Surrogate-model predictions

Q: What does ML-predicted r²SCAN+rVV10 give for ScN(100) [Fm$\bar{3}$m]/CuInO$_{2}$(01$\bar{1}$2) [R$\bar{3}$m]?
A: The work of separation is 1.91 J/m².

Task: estimate the ML-predicted r²SCAN+rVV10 result for LaRh$_{2}$(110) [Fd$\bar{3}$m]/Mo(110) [Im$\bar{3}$m].
Answer: work of separation 4.19 J/m²

Q: What does ML-predicted r²SCAN+rVV10 give for Li(100) [Im$\bar{3}$m]/LaRh$_{2}$(110) [Fd$\bar{3}$m]?
A: The work of separation is 2.06 J/m².

Q: What does ML-predicted r²SCAN+rVV10 give for Ag(110) [Fm$\bar{3}$m]/MgWO$_{4}$(110) [P2/c] (remark: this method failed a lab check: work of separation)?
A: The work of separation is 0.56 J/m².

Task: estimate the ML-predicted r²SCAN+rVV10 result for Co$_{2}$B(101) [I4/mcm]/SiB$_{3}$(110) [Imma] (remark: this method failed a lab check: work of separation).
Answer: work of separation 3.57 J/m²

Task: estimate the ML-predicted r²SCAN+rVV10 result for NbB$_{2}$(0001) [P6/mmm]/HoHg(111) [Pm$\bar{3}$m].
Answer: work of separation 3.52 J/m²

Q: What does ML-predicted r²SCAN+rVV10 give for Al(111) [Fm$\bar{3}$m]/CuTe(001) [Pmmn]?
A: The work of separation is 0.45 J/m².

Task: estimate the ML-predicted r²SCAN+rVV10 result for BeO(11$\bar{2}$0) [P6$_{3}$mc]/ScPtSb(100) [F$\bar{4}$3m].
Answer: work of separation 0.54 J/m²

Task: estimate the ML-predicted r²SCAN+rVV10 result for SrSe(100) [Fm$\bar{3}$m]/Sr$_{2}$Ge(100) [Pnma].
Answer: work of separation 0.66 J/m²

Q: What does ML-predicted r²SCAN+rVV10 give for In(001) [I4/mmm]/TiW(111) [Fd$\bar{3}$m] [bcc (111)]?
A: The work of separation is 2.77 J/m².

Q: What does ML-predicted r²SCAN+rVV10 give for Bi$_{4}$O$_{7}$(010) [P$\bar{1}$]/CdF$_{2}$(111) [Fm$\bar{3}$m]?
A: The work of separation is 0.52 J/m².

Task: estimate the ML-predicted r²SCAN+rVV10 result for NiSb$_{2}$(110) [Pnnm]/BaSrTi$_{2}$O$_{6}$(100) [I4mm] [perovskite (110)] (remark: this method failed a lab check: work of separation).
Answer: work of separation 0.81 J/m²

Task: estimate the ML-predicted r²SCAN+rVV10 result for Pm-3m TiIr3(111) on Pm-3m NbRh3(100).
Answer: work of separation 5.53 J/m²

Q: What does ML-predicted r²SCAN+rVV10 give for P-43m Cu3VSe4(100) on P4mm BaTiO3(100)?
A: The work of separation is 0.97 J/m².

Task: estimate the ML-predicted r²SCAN+rVV10 result for TiSi(001) [Pnma]/PdSi(101) [Pnma].
Answer: work of separation 2.47 J/m²

Task: estimate the ML-predicted r²SCAN+rVV10 result for Pm-3m Sc3InN(110) on P63/mmc Mg(10-11).
Answer: work of separation 1.61 J/m²

Q: What does ML-predicted r²SCAN+rVV10 give for LaTe(100) [Fm$\bar{3}$m]/Y$_{2}$Si$_{2}$O$_{7}$(010) [C2/m] (remark: this method failed a lab check: work of separation)?
A: The work of separation is 0.82 J/m².

Q: What does ML-predicted r²SCAN+rVV10 give for Si(110) [Fd$\bar{3}$m]/Cu$_{3}$TaS$_{4}$(110) [P$\bar{4}$3m]?
A: The work of separation is 1.12 J/m².

Task: estimate the ML-predicted r²SCAN+rVV10 result for ThP(100) [Fm$\bar{3}$m]/CoB(110) [Pnma].
Answer: work of separation 2.91 J/m²

Task: estimate the ML-predicted r²SCAN+rVV10 result for YPt$_{2}$(110) [Fd$\bar{3}$m]/Na$_{2}$O(110) [Fm$\bar{3}$m] (remark: this method failed a lab check: work of separation).
Answer: work of separation 1.96 J/m²

Q: What does ML-predicted r²SCAN+rVV10 give for CuZn(110) deposited on CaCO$_{3}$(10$\bar{1}$4) (remark: this method failed a lab check: a work of adhesion's change between two substrates)?
A: The work of separation is 0.57 J/m².

Q: What does ML-predicted r²SCAN+rVV10 give for Fm-3m Pd(100) on R-3m CdCl2(0001) (remark: this method failed a lab check: work of separation)?
A: The work of separation is 0.54 J/m².

Task: estimate the ML-predicted r²SCAN+rVV10 result for Bi$_{2}$Ir$_{2}$O$_{7}$(110) [Fd$\bar{3}$m]/ScNbO$_{4}$(110) [P2/c] (remark: this method failed a lab check: work of separation).
Answer: work of separation 2.5 J/m²

Task: estimate the ML-predicted r²SCAN+rVV10 result for Cr(110) deposited on MoN(10$\bar{1}$0) (remark: this method has passed no lab check, and failed one on pairs that react).
Answer: work of separation 3.85 J/m²

Q: What does ML-predicted r²SCAN+rVV10 give for Hf$_{2}$Si(211) [I4/mcm]/LiTl(110) [Pm$\bar{3}$m]?
A: The work of separation is 1.99 J/m².

Task: estimate the ML-predicted r²SCAN+rVV10 result for ScAl$_{3}$(110) [Pm$\bar{3}$m]/Ba$_{2}$MgWO$_{6}$(111) [Fm$\bar{3}$m] (remark: this method failed a lab check: work of separation).
Answer: work of separation 1.75 J/m²

Q: What does ML-predicted r²SCAN+rVV10 give for Ir(111) deposited on V-terminated SrVO$_{3}$(001) (remark: this method has passed no lab check, and failed one on pairs that react)?
A: The work of separation is 1.76 J/m².

Q: What does ML-predicted r²SCAN+rVV10 give for AgAlS$_{2}$(101) [I$\bar{4}$2d]/Ag$_{2}$ZnSiS$_{4}$(010) [Pc]?
A: The work of separation is 0.46 J/m².

Task: estimate the ML-predicted r²SCAN+rVV10 result for AuSn(10$\bar{1}$1) [P6$_{3}$/mmc]/CaSO$_{4}$(100) [Cmcm] (remark: this method failed a lab check: work of separation).
Answer: work of separation 0.35 J/m²

Q: What does ML-predicted r²SCAN+rVV10 give for Ti$_{2}$O$_{3}$(01$\bar{1}$2) [R$\bar{3}$c]/PrHg(110) [Pm$\bar{3}$m]?
A: The work of separation is 1.53 J/m².

Task: estimate the ML-predicted r²SCAN+rVV10 result for MgSc$_{2}$S$_{4}$(110) [Fd$\bar{3}$m]/NaO(10$\bar{1}$0) [P$\bar{6}$2m].
Answer: work of separation 1.35 J/m²

Q: What does ML-predicted r²SCAN+rVV10 give for Co(0001) [P6$_{3}$/mmc]/AcOCl(001) [P4/nmm] (remark: this method failed a lab check: work of separation)?
A: The work of separation is 0.58 J/m².